Surrogate-model predictions for possibly hypothetical materials (not simulated directly).

When the Si0.5625Ge0.40625Sn0.03125/Zn0.5Hg0.5S heterojunction on Si0.5Ge0.5(001) is calculated with ML-HSE06+SOC (remark: this method failed a lab check), the conduction band offset of Hg0.5Zn0.5S with respect to Si0.5625Ge0.40625Sn0.03125 is -0.56 eV.

We ran an ML model of a dielectric-dependent hybrid+SOC on Sr0.5Ca0.5SnO3/Sr0.5Pb0.5HfO3 on KTaO3(001) (remark: this method failed a lab check) and found that its conduction band offset of Sr0.5Pb0.5HfO3 with respect to Sr0.5Ca0.5SnO3 is 0.69 eV.

We ran ML-r2SCAN+rVV10 on amorphous Ag45Te55 (remark: a learned potential made the glass) and found that its per-atom formation energy is 0.01 eV atom⁻¹.

When the (111) surface of Zn (Fm-3m) is calculated with an ML model of the study of adsorption in HSE06 (starting from r2SCAN+rVV10's structures), the adsorption energy E_ads of Cl at the HSE06 level is -0.52 eV.